Surrogate-model predictions

{"formula": "orthorhombic SiS2(110) covered by tetragonal Ga2AsP(001) [zincblende (100)]", "xc": "surrogate r2SCAN+rVV10", "separation work [J/m2]": 0.2}
{"formula": "tetragonal Nb5Si3(101) covered by face-centered cubic Ni(111)", "xc": "surrogate r2SCAN+rVV10", "separation work [J/m2]": 4.08}